Estimates from a network trained on simulations for real and hypothetical materials.

We ran ML-r2SCAN+rVV10 on a-Co$_{65}$H$_{23}$N$_{8}$P$_{4}$ (2.525 g/cm3) (remark: a learned potential made the glass) and found that its Young's modulus E is 218 GPa.

When the Ga$_{0.25}$Al$_{0.75}$As/AlP heterojunction, strained to GaAs (001) is calculated with ML-HSE06 + SOC (remark: this method failed a lab check), the valence band lineup (first layer measured from the second layer) is 0.50 eV.

When La6Bi2Pt4S5O15 (space group P2) (temperature: 300) is calculated with ML-r2SCAN meta-GGA, the isotopically pure average lattice thermal conductivity at 300 K (r2SCAN, BTE) is 1.81 W/(m·K).

When Ge on the Sb site (Ge$_{\mathrm{Sb}}$) in barium metaantimonate (BaSb$_{2}$O$_{6}$) (space group P-31m) is calculated with ML-HSE06 hybrid DFT (remark: further charges may be stable), the acceptor level (0/-) above E$_{v}$ is 1.41 eV.

When W on the Zr site (W$_{\mathrm{Zr}}$) in zirconium oxide (ZrO$_{2}$) (space group P2$_{1}$/c) is calculated with ML-PBE0 (remark: further charges may be stable), the acceptor level (0/-) above E$_{v}$ is 5.07 eV.

We ran ML-r2SCAN meta-GGA on the (100) surface of KAl2SbO6 (space group Pna21) (from the bulk band edges) and found that its ionisation energy is 6.59 eV.

We ran ML-r2SCAN meta-GGA on crystalline PtTc on amorphous HfO2 (remark: a learned potential made the glass; this method failed a lab check) and found that its effective metal work function is 4.75 eV.

When C$_{2}$Cr(PO$_{4}$)$_{3}$ (space group P2$_{1}$/c) is calculated with ML-r2SCAN+U, the effective mass of a hole (m*$_{h}$) is 15.4 m_0.

When P on Se's site in Th2Se5 (space group Pbcn) is calculated with ML-HSE06 hybrid DFT (remark: further charges may be stable), the acceptor level (0/-) above E$_{v}$ is 0.00 eV.

When Eu on the Sn site (Eu$_{\mathrm{Sn}}$) in magnesium tin nitride (MgSnN$_{2}$) (space group I-42d) is calculated with ML-HSE06 hybrid DFT (remark: further charges may be stable), the acceptor level (0/-) above E$_{v}$ is 1.56 eV.

When YScPt (space group Imma) is calculated with ML-r2SCAN meta-GGA, the bulk modulus K is 94 GPa.

When the Sn$_{5}$Se$_{7}$ (010) surface (space group C2/m) is calculated with ML-r2SCAN+rVV10, the surface energy σ is 0.30 J m⁻².

When Hf$_{2}$Ta$_{6}$NbC$_{6}$N$_{3}$ (space group R-3) is calculated with ML-r2SCAN meta-GGA, the plasma energy is 5.49 eV.

When amorphous 65.3TiO$_{2}$–21.1ZrO$_{2}$–5.3Y$_{2}$O$_{3}$–8.4HfO$_{2}$ (mol%) is calculated with ML-r2SCAN+rVV10 (remark: a learned potential made the glass), the Young's modulus E is 130 GPa.

When Tl$_{2}$PbPaCl$_{8}$ (space group P2/m) is calculated with ML-r2SCAN+rVV10, the predicted bandgap is 1.16 eV.

When TaIr$_{3}$ on a c-BN(110) substrate is calculated with ML-r2SCAN with HSE06 band edges (remark: this method failed a lab check), the Schottky barrier to the conduction band is 3.18 eV.

We ran ML-r2SCAN+rVV10 on Pt(111) on Li2O(110) (antifluorite structure) (remark: this method failed a lab check) and found that its interfacial work of separation is 1.32 J m⁻².

When amorphous 81SiO$_{2}$–10.7Y$_{2}$O$_{3}$–8.3Al$_{2}$O$_{3}$ (mol%) is calculated with ML-r2SCAN+rVV10 (remark: a learned potential made the glass), the ρ is 2.91 g/cm³.

We ran ML-HSE06 + SOC on the Mg$_{0.625}$Hg$_{0.375}$Se/InP heterojunction, strained to InP (001) (remark: this method failed a lab check) and found that its conduction band lineup (second layer measured from the first layer) is 0.16 eV.

We ran ML-r2SCAN+rVV10 on α-In$_{2}$Se$_{3}$ monolayer (tetrahedral In down) on a NiTe$_{2}$ electrode and found that its work of separation without relaxation is 0.27 J m⁻².

We ran ML-r2SCAN meta-GGA on NiRh$_{5}$ (space group P4/mmm) and found that its plasma energy is 7.09 eV.

When Pm-3m ScPt(111) on P63/mmc Ru(10-11), fit 4 is calculated with ML-r2SCAN+rVV10 (remark: this method failed a lab check), the interfacial work of separation is 3.91 J m⁻².

We ran ML-r2SCAN+rVV10 on ZnSeF$_{6}$ (space group Pnma) and found that its electron effective mass is 1.70 m_0.

When Pb(111) deposited on scheelite-structured CaMoO$_{4}$(112) is calculated with ML-r2SCAN+rVV10 (remark: this method failed a lab check), the interfacial work of separation is 0.36 J m⁻².

When amorphous 71P$_{2}$O$_{5}$–23Y$_{2}$O$_{3}$–6Al$_{2}$O$_{3}$ (mol%) is calculated with ML-r2SCAN meta-GGA (remark: a learned potential made the glass), the static dielectric constant ε$_{0}$ is 6.44.

We ran ML-r2SCAN with HSE06 band edges on CuAl on a Si(001) substrate, with Ge segregated at the interface (remark: this method failed a lab check) and found that its Schottky barrier to the conduction band is 0.46 eV.

We ran ML-r2SCAN+rVV10 on F-43m BN(111)B on R-3m CdCN2(01-12) (remark: this method failed a lab check) and found that its interfacial work of separation is 1.68 J m⁻².

We ran ML-r2SCAN meta-GGA on W on a Cd$_{2}$SeTe(110) substrate and found that its interfacial energy γ is 1.99 J m⁻².

We ran ML-r2SCAN meta-GGA on WRu$_{14}$Al (space group P4/mmm) and found that its plasma energy is 4.84 eV.

We ran ML-r2SCAN with HSE06 band edges on S on O's site in K2TeO3 (space group P-3) (in the growth that favours it most) (remark: further charges may be stable) and found that its formation energy (E$_{F}$ = E$_{g}$/2) is 1.76 eV.

When Dy$_{2}$ScGa$_{3}$Sn$_{3}$O$_{15}$ (space group I222) is calculated with ML-r2SCAN meta-GGA, the static dielectric constant κ is 17.0.

We ran ML-r2SCAN+rVV10 with HSE06 band edges on SnS monolayer on a W(110) electrode (remark: this method failed a lab check) and found that its Schottky barrier to the conduction band is 0.90 eV.